Machine-learning estimates for real and hypothetical materials (not simulated directly)

| formula | space group | system | functional | remark | E_form at the VBM (q = 0) [eV] |
|---|---|---|---|---|---|
| Al2TeSe2 | I4_1md, no. 109 | Te_Se, in the growth environment that most promotes this defect | ML-r2SCAN+rVV10 with HSE06 band edges | further charges may be stable | 0.1 |
| ScAgCaSe3 | P2_1/m, no. 11 | Cr_Sc, in the growth environment that most promotes this defect | ML-r2SCAN+rVV10 with HSE06 band edges | further charges may be stable | 0.6 |
| BeCu2SiSe4 | I-42m, no. 121 | Sb_Si, in the growth environment that most promotes this defect | ML-r2SCAN with HSE06 band edges | further charges may be stable | 1.4 |
| Cu6NbVTe8 | P-42m | Nb on V's site, in the growth that favours it most | ML-r2SCAN+rVV10 with HSE06 band edges | further charges may be stable | 0.0 |
| Ga27As26N | P1, no. 1 | Si_Ga, in the growth environment that most promotes this defect | ML-r2SCAN with HSE06 band edges | further charges may be stable | 1.1 |
| BaHgSe2 | Pmc21 | Dy on Ba's site, in the growth that favours it most | ML-r2SCAN+rVV10 with HSE06 band edges | further charges may be stable | 1.2 |
| AlZn2YSe5 | R3m, no. 160 | Se_Zn, in the growth environment that most promotes this defect | ML-r2SCAN with HSE06 band edges | further charges may be stable | 1.4 |
| MgGeAs2 | I-42d, no. 122 | Ni_Mg, in the growth environment that most promotes this defect | ML-r2SCAN with HSE06 band edges | further charges may be stable | 1.2 |
| PtSi3Ge2 | P1 | Ge vacancy, in the growth that favours it most | ML-r2SCAN with HSE06 band edges | further charges may be stable | 2.4 |
| Y2W4O15 | P21/c | interstitial O, in the growth that favours it most | ML-r2SCAN with HSE06 band edges | further charges may be stable | 2.1 |
| Sc3B5O12 | Pmna, no. 53 | Sn_Sc, in the growth environment that most promotes this defect | ML-r2SCAN with HSE06 band edges | further charges may be stable | 2.2 |
| ZnMg2SiS2Se2 | C2, no. 5 | Co_Zn, in the growth environment that most promotes this defect | ML-r2SCAN+rVV10 with HSE06 band edges | further charges may be stable | 0.4 |
| TaLi7O6 | R3, no. 146 | Hf_Ta, in the growth environment that most promotes this defect | ML-r2SCAN with HSE06 band edges | further charges may be stable | 1.1 |
| TiMgO3 | R-3, no. 148 | Hf_Ti, in the growth environment that most promotes this defect | ML-r2SCAN with HSE06 band edges | further charges may be stable | 0.3 |
| Ag2SiSe3 | Ama2, no. 40 | Cl_Se, in the growth environment that most promotes this defect | ML-r2SCAN+rVV10 with HSE06 band edges | further charges may be stable | 1.5 |
| AlGaSb2 | P-4m2, no. 115 | Si_Ga, in the growth environment that most promotes this defect | ML-r2SCAN+rVV10 with HSE06 band edges | further charges may be stable | 1.3 |